{"formula": "amorphous SiO2/HfO2 with an oxide layer of 50% Nd and 50% P", "xc": "ML-r2SCAN", "remark": "a learned potential made the glass; this method failed a lab check; the HfO2 is largely crystalline", "threshold shift [V]": -0.439}
{"formula": "amorphous SiO2/HfO2 with an oxide layer of 75% Pa and 25% Y", "xc": "ML-r2SCAN", "remark": "a learned potential made the glass; this method failed a lab check; the HfO2 is largely crystalline", "threshold shift [V]": -0.178}
{"formula": "amorphous SiO2/HfO2 with a mixed-oxide dipole layer (75% Ta, 25% Ca)", "xc": "ML-r2SCAN", "remark": "a learned potential made the glass; this method failed a lab check; the HfO2 is largely crystalline", "threshold shift [V]": -0.316}
{"formula": "amorphous SiO2/HfO2 with a mixed-oxide dipole layer (75% Pm, 25% B)", "xc": "ML-r2SCAN", "remark": "a learned potential made the glass; this method failed a lab check; the HfO2 is largely crystalline", "threshold shift [V]": -0.450}
{"formula": "amorphous SiO2/HfO2 with a mixed-oxide dipole layer (75% Cs, 25% Dy)", "xc": "ML-r2SCAN", "remark": "a learned potential made the glass; this method failed a lab check; the HfO2 is largely crystalline", "threshold shift [V]": -1.769}
{"formula": "amorphous SiO2–HfO2 dielectric stack whose Pa–Ta–O interlayer contains 3.6×10¹⁴ cations per square centimetre (50% Pa and 50% Ta)", "xc": "ML-r2SCAN", "remark": "a learned potential made the glass; this method failed a lab check; the HfO2 is largely crystalline", "threshold shift [V]": -0.208}
{"formula": "amorphous SiO2/HfO2 with a mixed-oxide dipole layer (75% Dy, 25% Sm)", "xc": "ML-r2SCAN", "remark": "a learned potential made the glass; this method failed a lab check; the HfO2 is largely crystalline", "threshold shift [V]": -0.415}
{"formula": "amorphous SiO2/HfO2 with an oxide layer of 50% Eu and 50% Lu, at 10.9×10¹⁴ cations/cm²", "xc": "ML-r2SCAN", "remark": "a learned potential made the glass; this method failed a lab check; the HfO2 is largely crystalline", "threshold shift [V]": -0.353}
{"formula": "amorphous SiO2/HfO2 with a mixed-oxide dipole layer (75% Al, 25% Tm)", "xc": "ML-r2SCAN", "remark": "a learned potential made the glass; this method failed a lab check; the HfO2 is largely crystalline", "threshold shift [V]": 0.025}
{"formula": "amorphous SiO2/HfO2 with a mixed-oxide dipole layer (75% Tb, 25% V)", "xc": "ML-r2SCAN", "remark": "a learned potential made the glass; this method failed a lab check; the HfO2 is largely crystalline", "threshold shift [V]": -0.314}
{"formula": "amorphous SiO2/HfO2 with a mixed-oxide dipole layer (75% Nb, 25% Gd)", "xc": "ML-r2SCAN", "remark": "a learned potential made the glass; this method failed a lab check; the HfO2 is largely crystalline", "threshold shift [V]": -0.186}
{"formula": "amorphous SiO2/HfO2 with a mixed-oxide dipole layer (50% Tb, 50% W)", "xc": "ML-r2SCAN", "remark": "a learned potential made the glass; this method failed a lab check; the HfO2 is largely crystalline", "threshold shift [V]": -0.229}
{"formula": "amorphous SiO2/HfO2 with a mixed-oxide dipole layer (75% Tb, 25% Y)", "xc": "ML-r2SCAN", "remark": "a learned potential made the glass; this method failed a lab check; the HfO2 is largely crystalline", "threshold shift [V]": -0.409}
{"formula": "amorphous SiO2/HfO2 with a mixed-oxide dipole layer (50% Dy, 50% Ra)", "xc": "ML-r2SCAN", "remark": "a learned potential made the glass; this method failed a lab check; the HfO2 is largely crystalline", "threshold shift [V]": -0.767}
{"formula": "amorphous SiO2/HfO2 with a mixed-oxide dipole layer (75% Ag, 25% Hg)", "xc": "ML-r2SCAN", "remark": "a learned potential made the glass; this method failed a lab check; the HfO2 is largely crystalline", "threshold shift [V]": -0.882}
{"formula": "amorphous SiO2/HfO2 with a mixed-oxide dipole layer (50% Po, 50% Sc)", "xc": "ML-r2SCAN", "remark": "a learned potential made the glass; this method failed a lab check; the HfO2 is largely crystalline", "threshold shift [V]": -0.685}